Machine-learning estimates, not calculations

## GaP, W_Ga–V_Ga pair in charge state 0, zinc-blende
ML-HSE06 results
activation energy for migration: 2.48 eV